Output of a DFT surrogate for possibly hypothetical materials

Calculations on Rh4AlGa11 [P4mm] with ML-DFT (r2SCAN) yield an ε″ (interband, 3 eV) of 19.
Calculations on monoclinic Y2MgSrTe4 [P2/m] with ML-r2SCAN+rVV10 yield an ε″ (interband, 3 eV) of 2.4.